Estimated by a model fitted to DFT

ZB gallium monoarsenide, Fe substituting for Ga paired with Cu substituting for Ga
functional: ML-estimated hybrid DFT (HSE06)
binding energy (positive if they attract) (Cu_Ga(-1) + Fe_Ga(0) → Cu_Ga–Fe_Ga(-1)): 0.17 eV

monoclinic zirconium oxide, P substituting for Zr paired with Cd substituting for Zr
functional: ML-hybrid DFT (HSE06)
binding energy (positive if they attract) (Cd_Zr(-2) + P_Zr(+1) → Cd_Zr–P_Zr(-1)): 0.95 eV

2H-MoS2 (P63/mmc), B on Mo's site next to Sc on Mo's site
functional: ML-hybrid DFT (HSE06)
binding energy (positive if they attract) (B_Mo(0) + Sc_Mo(-1) → B_Mo–Sc_Mo(-1)): 0.81 eV

hafnium zirconate (Pc), Ti substituting for Zr paired with Sb substituting for Zr, modeled as an ordered alloy
functional: ML-estimated hybrid DFT (HSE06)
binding energy (positive if they attract) (Sb_Zr(+1) + Ti_Zr(-1) → Sb_Zr–Ti_Zr(0)): 0.25 eV

3C-carborundum (F-43m), Mn at an interstitial site paired with Cl substituting for C
functional: estimated hybrid DFT (HSE06)
binding energy (positive if they attract) (between neutral defects): 1.01 eV

α-Al2O3 (R-3c), Ni on Al's site next to interstitial Cu
functional: estimated hybrid DFT (HSE06)
binding energy (positive if they attract) (Ni_Al(-1) + Cu_i(-1) → Ni_Al–Cu_i(-2)): 2.33 eV

cubic Sc2O3 (Ia-3), B on Sc's site next to a vacancy of O
functional: ML-predicted hybrid DFT (HSE06)
binding energy (positive if they attract) (between neutral defects): 0.65 eV

zincblende SiGe (F-43m), N substituting for Si paired with C substituting for Si, modeled as an ordered alloy
functional: estimated hybrid DFT (HSE06)
binding energy (positive if they attract) (C_Si(0) + N_Si(0) → C_Si–N_Si(0)): 0.17 eV

fluorite calcium difluoride, F self-interstitial paired with Si substituting for F
functional: ML-estimated hybrid DFT (HSE06)
binding energy (positive if they attract) (Si_F(+5) + F_i(-1) → Si_F–F_i(+4)): 4.16 eV

c-boron nitride, O substituting for N paired with Na substituting for B
functional: surrogate hybrid DFT (HSE06)
binding energy (positive if they attract) (Na_B(0) + O_N(+1) → Na_B–O_N(+1)): 2.07 eV

rutile tin(IV) oxide, Mn substituting for Sn paired with La substituting for Sn
functional: ML-estimated hybrid DFT (HSE06)
binding energy (positive if they attract) (La_Sn(-1) + Mn_Sn(+1) → La_Sn–Mn_Sn(0)): 0.97 eV

wurtzite aluminium nitride (P63mc), Sb substituting for Al paired with B substituting for Al
functional: ML-hybrid DFT (HSE06)
binding energy (positive if they attract) (B_Al(0) + Sb_Al(-2) → B_Al–Sb_Al(-2)): 0.96 eV

hafnium dioxide (Pca21), Mg substituting for Hf paired with Ca substituting for Hf
functional: surrogate hybrid DFT (HSE06)
binding energy (positive if they attract) (Ca_Hf(0) + Mg_Hf(-2) → Ca_Hf–Mg_Hf(-2)): 0.94 eV

ZB indium monophosphide, Na at an interstitial site paired with As substituting for P
functional: ML-hybrid DFT (HSE06)
binding energy (positive if they attract) (Fermi level at the conduction band's bottom): 0.03 eV

hexagonal gallium mononitride, Zr substituting for Ga paired with Mg substituting for Ga
functional: surrogate hybrid DFT (HSE06)
binding energy (positive if they attract) (Fermi level at the valence band's top): 0.41 eV

diamond cubic elemental silicon, Mn at an interstitial site paired with Cu at an interstitial site
functional: surrogate hybrid DFT (HSE06)
binding energy (positive if they attract) (Cu_i(+1) + Mn_i(0) → Cu_i–Mn_i(+1)): 0.54 eV

zincite (zinc monoxide), Be at an interstitial site paired with Sn substituting for Zn
functional: ML-hybrid DFT (HSE06)
binding energy (positive if they attract) (Sn_Zn(+2) + Be_i(+2) → Sn_Zn–Be_i(+4)): -1.81 eV

alpha-quartz SiO2 (P3221), C on O's site next to P on O's site
functional: estimated hybrid DFT (HSE06)
binding energy (positive if they attract) (C_O(0) + P_O(+1) → C_O–P_O(+1)): 3.65 eV

bixbyite In2O3 (Ia-3), Sc on In's site next to Zr on In's site
functional: estimated hybrid DFT (HSE06)
binding energy (positive if they attract) (between neutral defects): 0.08 eV

rutile (titanium(IV) oxide), Ga substituting for Ti paired with As substituting for O
functional: estimated hybrid DFT (HSE06)
binding energy (positive if they attract) (As_O(+3) + Ga_Ti(-1) → As_O–Ga_Ti(+2)): 0.85 eV

CuAu-type InGaAs2, Na substituting for In paired with Na substituting for In, modeled as an ordered alloy
functional: estimated hybrid DFT (HSE06)
binding energy (positive if they attract) (Fermi level at the conduction band's bottom): -0.79 eV

β-gallia (C2/m), Cl at an interstitial site paired with Ti substituting for Ga
functional: ML-predicted hybrid DFT (HSE06)
binding energy (positive if they attract) (Ti_Ga(+1) + Cl_i(+1) → Ti_Ga–Cl_i(+2)): -0.21 eV

zincblende zinc(II) sulfide, Cr at an interstitial site paired with Be substituting for Zn
functional: estimated hybrid DFT (HSE06)
binding energy (positive if they attract) (between neutral defects): 0.39 eV